Q: What does ML-r²SCAN give for CdIn2Cu2Te4S2 (R3m)?
A: The formation energy is -0.37 eV/atom.

Task: estimate the ML-r²SCAN result for CaHf7S12 (Cmcm).
Answer: formation energy -1.84 eV/atom

Q: What does ML-r²SCAN give for TlIn3Pd18I2 (P4/mmm)?
A: The formation energy is -0.30 eV/atom.

Q: What does ML-r²SCAN give for Sr3YRh2O9 (I4/m)?
A: The formation energy is -2.31 eV/atom.

Q: What does ML-r²SCAN+U+rVV10 give for KMnHfF7 (C2/m)?
A: The formation energy is -3.60 eV/atom.

Q: What does ML-r²SCAN give for SrPbCdO4 (Pmc21)?
A: The formation energy is -1.74 eV/atom.

Q: What does ML-r²SCAN+rVV10 give for Tl3Ce3PbS8 (R-3m)?
A: The formation energy is -1.43 eV/atom.

Task: estimate the ML-r²SCAN result for Pb3LaRh2O9 (P-3m1).
Answer: formation energy -1.48 eV/atom

Task: estimate the ML-r²SCAN result for K3GeTe3 (C2/m).
Answer: formation energy -0.96 eV/atom

Q: What does ML-r²SCAN+rVV10 give for C6H15N3OW2 (P-3)?
A: The formation energy is -0.23 eV/atom.

Task: estimate the ML-r²SCAN result for KAlH3 (P-62m).
Answer: formation energy -0.22 eV/atom

Q: What does ML-r²SCAN give for CaIr2Ga2 (Fddd)?
A: The formation energy is -0.66 eV/atom.

Q: What does ML-r²SCAN give for Sc3Nb3V2B16 (I4/mmm)?
A: The formation energy is -0.87 eV/atom.

Q: What does ML-r²SCAN+rVV10 give for K3Y2SbTe6 (R3m)?
A: The formation energy is -1.30 eV/atom.

Q: What does ML-r²SCAN give for HfNb3Cr8 (P3m1)?
A: The formation energy is 0.16 eV/atom.

Q: What does ML-r²SCAN give for Mn5Ge (P6_3/mmc)?
A: The formation energy is -0.05 eV/atom.